# Properties predicted by machine learning (not calculations)

compound, space group, system, theory, ionization potential [eV]
Ag5S4Si, Pnnm, "(010)-oriented surface, from the bulk band edges", ML-DFT (r2SCAN), 5.59
beta-NaOH·4H2O, -, "(120)-oriented surface, from the bulk band edges", ML-hybrid DFT (HSE06), 7.06